Machine-learning estimates, not calculations

compound & symmetry & case & method & result \\
\hline
m-HfO2 & - & one Ag atom in place of a host Hf atom with H at an interstitial site as its nearest neighbour & surrogate HSE06 & binding energy of the neutral pair 5.42 eV \\
monoclinic ZrO2 & P21/c & nearest-neighbour pair of a single Ba atom replacing Zr and Be at a site normally held by Zr & ML-estimated HSE06 & binding energy (positive if they attract) (Ba_Zr(-2) + Be_Zr(-2) → Ba_Zr–Be_Zr(-4)) 0.28 eV \\
corundum (Al2O3) & - & Cl_i-N_i pair & ML-predicted HSE06 & reaction energy gain for Cl_i(+1) + N_i(+2) → Cl_i–N_i(+3) -0.02 eV \\
wurtzite GaN & - & rhenium replacing a gallium atom beside manganese substituting for gallium & estimated HSE06 & pair binding energy at total charge +1 1.22 eV \\
4H-SiC & - & extra Si atom between lattice sites adjacent to Ge at a site normally held by C & surrogate HSE06 & defect-pair binding energy for Ge_C(0) + Si_i(+1) → Ge_C–Si_i(+1) 0.35 eV \\